{"compound": "trigonal MgI₂(0001)/cubic Cu₃VS₄(110) junction, lattice match 2", "method": "ML-r2SCAN+rVV10", "remark": "this method failed a lab check", "W_sep [J m⁻²]": 0.33}
{"compound": "cubic YB₁₂(111)/fcc Cu(100) junction, lattice match 3", "method": "ML-r2SCAN+rVV10", "remark": "this method failed a lab check", "W_sep [J m⁻²]": 4.06}
{"compound": "cubic Li₂S(110)/hexagonal Hf₅Al₃N(10-10) junction", "method": "ML-r2SCAN+rVV10", "remark": "this method failed a lab check", "W_sep [J m⁻²]": 1.28}
{"compound": "orthorhombic Nb₂B₃(010)/orthorhombic PbO(100) junction", "method": "ML-r2SCAN+rVV10", "remark": "this method failed a lab check", "W_sep [J m⁻²]": 1.24}
{"compound": "cubic BaS(100)/TiO₂(112) (I4₁/amd) junction", "method": "ML-r2SCAN+rVV10", "remark": "this method failed a lab check", "W_sep [J m⁻²]": 0.48}
{"compound": "X₁-La₂SiO₅(100)/tetragonal CuInSe₂(101) junction", "method": "ML-r2SCAN+rVV10", "remark": "this method failed a lab check", "W_sep [J m⁻²]": 0.67}
{"compound": "tetragonal InBi(001)/cubic BeSe(110) junction, lattice match 2", "method": "ML-r2SCAN+rVV10", "remark": "this method failed a lab check", "W_sep [J m⁻²]": 0.20}
{"compound": "L12 VIr₃(111)/cubic Si(110) junction, lattice match 2", "method": "ML-r2SCAN+rVV10", "remark": "this method failed a lab check", "W_sep [J m⁻²]": 4.51}
{"compound": "I-42m Cu2CdGeSe4(001) on Fd-3m CoCr2O4(100)", "method": "ML-r2SCAN+rVV10", "remark": "this method failed a lab check", "W_sep [J m⁻²]": 1.09}
{"compound": "fcc Pb(110)/trigonal Sb₂Te(0001) junction", "method": "ML-r2SCAN+rVV10", "remark": "this method failed a lab check", "W_sep [J m⁻²]": 0.54}
{"compound": "F-43m LiZnP(110) on Fd-3m ZnAl2O4(110)", "method": "ML-r2SCAN+rVV10", "remark": "this method failed a lab check", "W_sep [J m⁻²]": 1.36}
{"compound": "orthorhombic AuSn₄(010)/tetragonal Ba₄Sb₂O(101) junction", "method": "ML-r2SCAN+rVV10", "remark": "this method failed a lab check", "W_sep [J m⁻²]": 0.93}
{"compound": "cubic CoCr₂O₄(100)/cubic CaSe(100) junction", "method": "ML-r2SCAN+rVV10", "remark": "this method failed a lab check", "W_sep [J m⁻²]": 1.33}
{"compound": "orthorhombic Pt₃Ge₂(001)/fcc Au(100) junction", "method": "ML-r2SCAN+rVV10", "remark": "this method failed a lab check", "W_sep [J m⁻²]": 2.20}
{"compound": "rhombohedral MgCN₂(01-12)/rhombohedral LiNbO₃(11-20) junction", "method": "ML-r2SCAN+rVV10", "remark": "this method failed a lab check", "W_sep [J m⁻²]": 1.10}
{"compound": "P42/mnm IrO2(100) on R-3c In5Cl9(01-12)", "method": "ML-r2SCAN+rVV10", "remark": "this method failed a lab check", "W_sep [J m⁻²]": 1.09}
{"compound": "Pm-3m Fe4N(100) on Pm-3m K3OI(100)", "method": "ML-r2SCAN+rVV10", "remark": "this method failed a lab check", "W_sep [J m⁻²]": 1.83}
{"compound": "R-3m HgIn(01-12) on Fm-3m KH(110)", "method": "ML-r2SCAN+rVV10", "remark": "this method failed a lab check", "W_sep [J m⁻²]": 0.66}
{"compound": "rhombohedral Bi₂Se₃(0001)/cubic TaN(100) junction", "method": "ML-r2SCAN+rVV10", "remark": "this method failed a lab check", "W_sep [J m⁻²]": 1.02}
{"compound": "rhombohedral YOF(0001)/orthorhombic PtF₄(110) junction", "method": "ML-r2SCAN+rVV10", "remark": "this method failed a lab check", "W_sep [J m⁻²]": 0.71}
{"compound": "P63/mmc Zr(10-11) on P31c Si3N4(10-10)", "method": "ML-r2SCAN+rVV10", "remark": "this method failed a lab check", "W_sep [J m⁻²]": 3.98}
{"compound": "cubic NaCl(100)/monoclinic Ga₂Se₃(010) junction", "method": "ML-r2SCAN+rVV10", "remark": "this method failed a lab check", "W_sep [J m⁻²]": 0.31}
{"compound": "tetragonal MoO₂(100)/hexagonal AlN(10-10) junction", "method": "ML-r2SCAN+rVV10", "remark": "this method failed a lab check", "W_sep [J m⁻²]": 1.82}
{"compound": "tetragonal ZrSiS(001)/hexagonal Ru(0001) junction, lattice match 4", "method": "ML-r2SCAN+rVV10", "remark": "this method failed a lab check", "W_sep [J m⁻²]": 2.20}
{"compound": "monoclinic Ti₈Se₃(001)/monoclinic Al₂O₃(100) junction", "method": "ML-r2SCAN+rVV10", "remark": "this method failed a lab check", "W_sep [J m⁻²]": 0.94}
{"compound": "cubic Fe(110)/orthorhombic V₃B₄(112) junction", "method": "ML-r2SCAN+rVV10", "remark": "this method failed a lab check", "W_sep [J m⁻²]": 5.05}
{"compound": "hexagonal Nb₂AlC(0001)/tetragonal Ba₃In₂O₆(001) junction", "method": "ML-r2SCAN+rVV10", "remark": "this method failed a lab check", "W_sep [J m⁻²]": 2.12}
{"compound": "P63mc CdS(10-10) on P2/c GdTaO4(010)", "method": "ML-r2SCAN+rVV10", "remark": "this method failed a lab check", "W_sep [J m⁻²]": 0.53}
{"compound": "tetragonal Cu₂ZnSnSe₄(100)/tetragonal TaP(103) junction", "method": "ML-r2SCAN+rVV10", "remark": "this method failed a lab check", "W_sep [J m⁻²]": 1.25}
{"compound": "Pnma TiSi(001) on P-43m Cu3TaTe4(110)", "method": "ML-r2SCAN+rVV10", "remark": "this method failed a lab check", "W_sep [J m⁻²]": 1.22}
{"compound": "cubic Nb₃Al₂C(100)/orthorhombic NiSi(001) junction", "method": "ML-r2SCAN+rVV10", "remark": "this method failed a lab check", "W_sep [J m⁻²]": 3.83}
{"compound": "β-KBiS₂(10-14)/cubic LaSb(100) junction", "method": "ML-r2SCAN+rVV10", "remark": "this method failed a lab check", "W_sep [J m⁻²]": 0.70}